Surrogate-model predictions

{"formula": "fcc aluminum (100) deposited on orthorhombic niobium monoboride (111)", "xc": "ML-predicted r2SCAN+rVV10", "work of separation [J/m²]": 3.6}
{"formula": "P63/mmc Ti2GaC(10-10) on Fd-3m ZrW2(110)", "xc": "ML-predicted r2SCAN+rVV10", "work of separation [J/m²]": 3.7}